Estimated by a model fitted to DFT

Q: What does surrogate HSE06 hybrid DFT give for Cr migration by the interstitial mechanism in HfO2 [P21/c] (monoclinic, charge +1)?
A: The migration barrier is 2.98 eV.

Task: estimate the ML-estimated HSE06 hybrid DFT result for La$_\text{i}$ diffusion in diamond-cubic C [Fd$\bar{3}$m] (q = +1).
Answer: migration barrier 3.14 eV

Task: estimate the ML-estimated r2SCAN meta-GGA result for Mn$_\text{i}$ diffusion in zircon-type HfSiO$_4$ [I4$_1$/amd] (q = +2).
Answer: migration barrier 0.41 eV

Q: What does surrogate r2SCAN meta-GGA give for F$_\text{i}$ diffusion in tetragonal SrTiO$_3$ [I4/mcm] (q = -1)?
A: The migration barrier is 0.92 eV.

Task: estimate the surrogate r2SCAN meta-GGA result for Ge$_\text{i}$ diffusion in bixbyite In$_2$O$_3$ [Ia$\bar{3}$] (q = +4).
Answer: migration barrier 1.48 eV

Task: estimate the ML-estimated r2SCAN meta-GGA result for Pt migration by the interstitial mechanism in Si [Fd-3m] (diamond-cubic, charge +2).
Answer: migration barrier 0.71 eV

Q: What does ML-r2SCAN meta-GGA give for N$_\text{i}$ diffusion in β-Ga$_2$O$_3$ [C2/m] (q = -1)?
A: The migration barrier is 1.3 eV.

Q: What does ML-r2SCAN meta-GGA give for vacancy-mediated Y diffusion on the Ni sublattice in fcc Ni [Fm$\bar{3}$m]?
A: The migration barrier is 1.55 eV.

Task: estimate the ML-predicted r2SCAN meta-GGA result for vacancy-mediated Fe diffusion on the Y sublattice in rhombohedral YOF [R$\bar{3}$m] (q = -2).
Answer: migration barrier 3.1 eV

Q: What does ML-r2SCAN meta-GGA give for Te$_\text{i}$ diffusion in bixbyite Sc$_2$O$_3$ [Ia$\bar{3}$] (q = +2)?
A: The migration barrier is 1.64 eV.

Task: estimate the estimated r2SCAN meta-GGA result for Li$_\text{i}$ diffusion in zinc-blende ZnS [F$\bar{4}$3m] (q = +1).
Answer: migration barrier 0.57 eV

Task: estimate the ML-predicted r2SCAN meta-GGA result for F migration by the interstitial mechanism in MoS2 [P63/mmc] (bulk 2H, charge +1).
Answer: migration barrier 1.14 eV

Q: What does ML-r2SCAN meta-GGA give for Pd migration by the vacancy mechanism in ZrN [Fm-3m] (rock-salt, on N's site, paired with a vacancy of N)?
A: The migration barrier is 3.71 eV.

Q: What does ML-predicted r2SCAN meta-GGA give for Bi migration by the interstitial mechanism in GeO2 [P3121] (α-quartz, charge +3)?
A: The migration barrier is 0.98 eV.

Task: estimate the ML-predicted r2SCAN meta-GGA result for Hf$_\text{i}$ diffusion in zinc-blende ZnTe [F$\bar{4}$3m] (q = +4).
Answer: migration barrier 1.71 eV

Q: What does ML-r2SCAN meta-GGA give for Na migration by the vacancy mechanism in Y2O3 [Ia-3] (bixbyite, on Y's site, paired with a vacancy of Y, charge -5)?
A: The migration barrier is 2.31 eV.

Task: estimate the estimated HSE06 hybrid DFT result for Pd$_\text{i}$ diffusion in β-Si$_3$N$_4$ [P6$_3$/m] (q = +2).
Answer: migration barrier 0.5 eV

Q: What does estimated r2SCAN meta-GGA give for F migration by the vacancy mechanism in GaP [F-43m] (zinc-blende, on P's site, paired with a vacancy of P, charge +3)?
A: The migration barrier is 2.41 eV.

Task: estimate the estimated HSE06 hybrid DFT result for Pt$_\text{i}$ diffusion in orthorhombic YF$_3$ [Pnma] (q = 0).
Answer: migration barrier 1.08 eV

Task: estimate the surrogate HSE06 hybrid DFT result for W$_\text{i}$ diffusion in zinc-blende ZnSe [F$\bar{4}$3m] (q = +4).
Answer: migration barrier 1.45 eV

Q: What does ML-predicted HSE06 hybrid DFT give for Sc migration by the vacancy mechanism in SiC [P63mc] (4H, on C's site, paired with a vacancy of C, charge +1)?
A: The migration barrier is 5.49 eV.

Task: estimate the ML-HSE06 hybrid DFT result for Y$_\text{i}$ diffusion in θ-Al$_2$O$_3$ [C2/m] (q = +3).
Answer: migration barrier 1.35 eV

Q: What does ML-r2SCAN meta-GGA give for Co$_\text{i}$ diffusion in tetragonal ZrO$_2$ [P4$_2$/nmc] (q = +3)?
A: The migration barrier is 2.67 eV.

Q: What does ML-r2SCAN meta-GGA give for As$_\text{i}$ diffusion in tetragonal SnO [P4/nmm] (q = -1)?
A: The migration barrier is 0.82 eV.